Estimated by a model fitted to DFT

estimated r2SCAN+rVV10 run on Fd-3m LaNi2(110) on P42/mnm V8N(100) finished: interface separation energy = 3.7 J m-2
estimated r2SCAN+rVV10 run on P-3m1 ZrS2(0001) on Pmn21 Cu2CdSiS4(010) finished: interface separation energy = 0.3 J m-2
estimated r2SCAN+rVV10 run on hexagonal LiPd(10-10) with a hexagonal YSi₂(10-10) overlayer finished: interface separation energy = 3.2 J m-2
estimated r2SCAN+rVV10 run on hexagonal WB₂(0001) with an orthorhombic Pd₇Se₄(110) overlayer finished: interface separation energy = 4 J m-2
estimated r2SCAN+rVV10 run on Fm-3m Ag(100) on I41md TaAs(001) finished: interface separation energy = 2.7 J m-2
estimated r2SCAN+rVV10 run on cubic SrCl₂(110) with a cubic SrHg(110) overlayer (remark: this method failed a lab check: work of separation) finished: interface separation energy = 0.5 J m-2
estimated r2SCAN+rVV10 run on cubic RuAl(100) with a cubic YIr₂(100) overlayer finished: interface separation energy = 4.2 J m-2
estimated r2SCAN+rVV10 run on I4/mcm Pt3Ge(112) on Cmce BaB2Se6(001) (remark: this method failed a lab check: work of separation) finished: interface separation energy = 1 J m-2
estimated r2SCAN+rVV10 run on cubic Ag₂O(100) with a face-centered cubic Pt(111) overlayer (remark: this method failed a lab check: work of separation) finished: interface separation energy = 2.5 J m-2
estimated r2SCAN+rVV10 run on Pd(001)/KCl(110) (rock salt type) (remark: this method failed a lab check: a work of adhesion's change between two substrates) finished: work of interfacial separation per unit area = 0.7 J m-2
estimated r2SCAN+rVV10 run on cubic RuAl(110) with a hexagonal AuSn(0001) overlayer finished: interface separation energy = 2.7 J m-2
estimated r2SCAN+rVV10 run on monoclinic BaBiO₃(10-1) with a cubic TiW(110) [bcc (110)] overlayer (remark: this method failed a lab check: work of separation) finished: interface separation energy = 4.2 J m-2